# Learned estimates of DFT results

KGa3Se2S3 [C2/c], (001) surface by ML-r²SCAN -> ionization potential (IP) 5.2 eV
stack with a mixed oxide of germanium (50%) and niobium (50%) between amorphous SiO2 and amorphous HfO2 by ML-r²SCAN (remark: a learned potential made the glass; this method failed a lab check; the HfO2 is largely crystalline) -> change in threshold voltage -0.15 V
CaPd2F6 [C2/c] by ML-r²SCAN -> conduction-band effective mass 4 m_e
Sb3RhS4 [Pm] by ML-r2SCAN+rVV10 -> B_0 45 GPa
TeTa2O6 [C2/c] by ML-r²SCAN -> ε(0) 40
Cd4Po3Te4Se6 [P-1], neutral missing Se atom (V_Se), under selenium-rich conditions by ML-r2SCAN+rVV10 -> formation energy 1.5 eV
C7H7ClN2 [P-1] by ML-r2SCAN+rVV10 -> conduction-band effective mass 5 m_e
Y3CrBi3O12 [Aea2] by ML-r²SCAN -> conduction-band effective mass 7 m_e
SrBi2Ta2O9(100) (Cmc2_1) on top of CaF2(110) (Fm-3m) by ML-r2SCAN+rVV10 with HSE06 band edges -> VBO (SrBi2Ta2O9 − CaF2) 2.3 eV
CsAcCl3(100) slab [Pm-3m] by ML-r2SCAN+rVV10 -> vacuum work function 2.2 eV
Ac2Si3O9 [P6_3/m] by ML-HSE06 (remark: without LO-TO splitting) -> highest Γ-point phonon frequency 1080 cm⁻¹
Si0.8P0.2O2.1/InGaAs2 by ML-r2SCAN with hybrid band edges (remark: a learned potential made the glass; this method failed a lab check) -> CBO (Si0.8P0.2O2.1 − InGaAs2) 4.6 eV
Al4NiRu2O14 [P321] by ML-r²SCAN -> bare plasma frequency ω_pl 0.7 eV
Nd4GaSbS9 [Aea2] by ML-HSE06 (remark: 4f levels left out) -> estimated E_gap 3.1 eV
Mn4Cu3As4Au3 [R-3m] by ML-r²SCAN -> estimated E_gap 0.0 eV
a-Se0.5Ga0.35Sb0.15 by ML-r²SCAN (remark: a learned potential made the glass) -> total dielectric constant (electronic + ionic) 16
RbKSe [P4/nmm] by ML-HSE06+D3 -> estimated E_gap 3.0 eV
amorphous silicon magnesium zirconium oxynitride (Si0.62Mg0.23Zr0.15O1.517N0.169) by ML-r2SCAN+rVV10 (remark: a learned potential made the glass) -> elastic modulus 98 GPa
Sr3MgPtO6 [R-3c], C atom occupying an O lattice site (C_O) by ML-r2SCAN with HSE06 band edges (remark: further charges may be stable) -> donor level (+/0) above E_v 1.6 eV
Co2(TiO3)F2 [Pnma], (010) surface, from the bulk band edges by ML-r2SCAN+U -> ionization potential (IP) 6.3 eV
a-Se0.35Te0.34Ge0.31 by ML-r2SCAN with HSE06's shift (remark: a learned potential made the glass; this method failed a lab check) -> estimated optical band gap E_g from the Tauc plot 0.8 eV
SrSnO3–SrZrO3 heterointerface, coherently strained to (001)-oriented BaTiO3 by an ML model of a dielectric-dependent hybrid + spin-orbit coupling (remark: this method failed a lab check) -> VBO (SrSnO3 − SrZrO3) -0.2 eV
amorphous W4Co6Te90 by ML-r2SCAN+rVV10 (remark: a learned potential made the glass) -> mass density ρ_m 5.8 g/cm^3
CdCu4HgGe2Se8(111) slab [Pm-3] by ML-RPBE -> RPBE adsorption energy of CO -0.5 eV
Ra2Sr6Sn2Te11Pb [Cmmm] by ML-HSE06 -> estimated E_gap 1.6 eV
Zr3SbSi(130) slab [Cmcm] by ML-r²SCAN -> γ_surf 1.4 J m-2
Sc3Pt2 [P4/mbm] by ML-r2SCAN+rVV10 -> bare plasma frequency ω_pl 2.6 eV
H-terminated diamond(100) contacted by Y5Si3 by ML-r2SCAN with HSE06 band edges (remark: this method failed a lab check) -> electron injection barrier 3.6 eV
MgGeSb2(001) slab [I-42d], from the bulk band edges by ML-r2SCAN+rVV10 -> ionization potential (IP) 4.8 eV
Sc4Ga3Sn [Pmm2] by ML-r²SCAN -> electron-phonon resistivity at 300 K 45 μΩ cm
BiRh2Te2 [P6_3/mmc] by ML-r²SCAN -> bare plasma frequency ω_pl 4.3 eV
Cs3VSe4 [Pnma], neutral missing Se atom (Va_Se), under selenium-rich conditions by ML-r²SCAN -> formation energy 2.9 eV